{"formula": "Ca2Y2Mg3Sc2Pd3", "sg": "Cmmm, orthorhombic", "xc": "ML-r2SCAN", "ΔH_f [eV/atom]": -0.45}
{"formula": "Nb-Pd compound Nb3Pd", "sg": "Pm-3n, cubic", "case": "(100) face", "xc": "ML-r2SCAN", "γ_surf [J/m2]": 2.48}
{"formula": "Na2BeO2 (sodium beryllium oxide)", "sg": "C2/m, monoclinic", "case": "(100) face, from the bulk band edges", "xc": "ML-r2SCAN", "IP [eV]": 3.95}
{"formula": "Al6CoIr6RhW", "sg": "P4/mmm, tetragonal", "xc": "ML-r2SCAN", "elastic shear modulus [GPa]": 136}